# Output of a DFT surrogate for materials that may not exist (not calculations)

With ML-r²SCAN, we obtain for Au₂₁Ga₈In₆Zn₁₆ (P4̄, No. 81) a bulk modulus of 97 GPa.
With ML-r²SCAN, we obtain for Ni₉Zr₂Ca (R3̄m, No. 166) a bulk modulus of 163 GPa.
With ML-r²SCAN, we obtain for Co₂Sb (P4/nmm, No. 129) a bulk modulus of 108 GPa.
Calculations on Rb2LiAcH6 (Fm-3m) with ML-r²SCAN yield a bulk modulus of 19.9 GPa.
With ML-r²SCAN, we obtain for Mn₂PaSi₂ (P4₂/nmc, No. 137) a bulk modulus of 113 GPa.
With ML-r²SCAN, we obtain for Mn₂NbYSi₂ (P4mm, No. 99) a bulk modulus of 111 GPa.
With ML-r²SCAN, we obtain for Sn₄PdIr₃ (P2/m, No. 10) a bulk modulus of 153 GPa.
With ML-r²SCAN, we obtain for Pd₂ZrSrSb₂ (P3̄m1, No. 164) a bulk modulus of 81 GPa.
Calculations on Ga₉Ge₂BiAs₆ (Imm2, No. 44) with ML-r²SCAN yield a bulk modulus of 65 GPa.
With ML-r²SCAN, we obtain for Rh₂MnMgC (P4/mmm, No. 123) a bulk modulus of 171 GPa.
Calculations on Al₂CuIrPd₂Ag₂ (P6₃/mmc, No. 194) with ML-r²SCAN yield a bulk modulus of 158 GPa.
With ML-r²SCAN+rVV10, we obtain for CuCoLaKTe₉ (Pmm2, No. 25) a bulk modulus of 34.3 GPa.